Please note that all values here are machine-learned estimates of the indicated method's results, not actual calculations or measurements. Some random noise has been added.

For the nearest-neighbour pair of a vacancy left by a missing S atom and the vanadium interstitial in zinc-blende ZnS, ML-estimated HSE06 gives the complex binding energy (sum of the two neutral formation energies minus that of the neutral pair) as about 2.75 eV.
As for Hf5Ge3 (Mn5Si3 type) on Ge(111) with an interstitial Zn atom at the interface (remark: an idealized interface), the segregation energy with ML-estimated r2SCAN comes out at -1.2 eV.
The ML-estimated r2SCAN+rVV10 data give the relaxed work of adhesion for the interface between Ag(111) and tugarinovite-type MoO2(-101) containing H at an areal density of 12.9 nm^-2 (remark: this method has passed no lab check, and failed one on pairs that react) as 0.4 J/m².
What does ML-estimated r2SCAN give for the interface segregation energy of an interface between RhSi and Ge(001) containing an extra H atom between lattice sites (remark: an idealized interface)? -1.1 eV.
For the segregation energy for substitutional Te on the Si site at the boundary between Si(110) and a film of RhO2 (relaxed from COD 1538934) (remark: an idealized interface), the ML-estimated r2SCAN value is about -3.35 eV.
The ML-estimated HSE06 value of the binding energy (cost of moving the two defects far apart, all species neutral) for the 1NN complex of a single B vacancy with the Al_B substitutional defect in BN (F-43m) is 1.3 eV.
For a pair of adjacent defects in tetragonal SrTiO3 comprising the C-on-Sr substitution and the Fe_Ti substitutional defect (remark: all defects neutral), we find the ML-estimated HSE06 defect-defect binding energy to be 2.5 eV.
For one Pt atom in an interstitial position at the interface of BaGe on Si(001) (remark: an idealized interface), we find the ML-estimated r2SCAN best-site segregation energy (interface minus semiconductor interior) to be about -2.46 eV.
For the pair binding energy (energy of the isolated neutral defects minus that of the neutral pair) for bixbyite Y2O3 with substitutional Sb on the O site sitting right next to the S interstitial, the ML-estimated HSE06 value is 1.92 eV.
For one F atom in place of a host Ge atom and the Cr_i defect side by side in germanium, the pairing energy (isolated neutral defects minus neutral pair, positive if bound) at the ML-estimated HSE06 level of theory is 2.3 eV.
We report the ML-estimated r2SCAN dopant segregation energy (positive if the dopant prefers the semiconductor interior to every interface site) for an interstitial Sc atom at the boundary between Si(111) and a film of La (remark: an idealized interface) as -2.2 eV.
